ML-DFT-r2SCAN predicts that cubic struvite analogue CsMgAsO4·6H2O has a hole effective mass of 16.3 m₀.

ML-DFT-r2SCAN gives amorphous Si18.8Ta13.4Y3.2O42N22.6 (remark: a learned potential made the glass) a formation energy per atom (ΔE_f) of -2.25 eV per atom.

ML-DFT-r2SCAN predicts that rhombohedral Ga2SmAsO6 (space group R-3c) has an E_form of -2.19 eV per atom.

ML-DD-r2SCANH gives K27Li5Sb32 (space group P1) a predicted VBM–CBM gap of 1.28 eV.

ML-HSE06+SOC predicts that Si0.375Ge0.625/Si0.1875Ge0.8125 on Ge(110) (remark: this method failed a lab check) has a valence-band offset (Si0.375Ge0.625 minus Si0.1875Ge0.8125) of -0.11 eV.

ML-DFT-r2SCAN predicts that hexagonal GaIrMg2 (space group P6_3/mmc) has a predicted VBM–CBM gap of 0.00 eV.

ML-r2SCAN+U+rVV10 predicts that Ta3Mo(PO4)6 (space group R3) has an effective mass of electrons of 6.1 m₀.

ML-r2SCAN+rVV10 gives P4/nmm PrOI(001) on Pbam PbZrO3(100), fit 2 (remark: this method failed a lab check) a work of separation per unit area of 0.23 J m⁻².